RhNiZn<sub>6</sub> [C2/m, no. 12] by ML-r2SCAN meta-GGA -> imaginary part of the interband dielectric function at 1.25 eV 25.2